Within ML-r²SCAN, a (011̄2)-oriented surface of trigonal BaNiO₂ (P3₁21) is found to have a valence band maximum below the vacuum level of 3.49 eV.
Within ML-r2SCAN+rVV10, Al₀.₄₆Hf₀.₃₇W₀.₁₇Ox glass (remark: a learned potential made the glass) is found to have a Young's modulus of 116 GPa.
the Ca₂N–HfSe₂ monolayer interface was studied in ML-r2SCAN+rVV10, where its unrelaxed work of separation W_sep equals 1.83 J/m².
Within ML-r2SCAN+rVV10, Bi(0001) on La-ended La2SiO5(010) (X1 oxyorthosilicate structure) (remark: this method failed a lab check) is found to have a separation work of 0.37 J/m².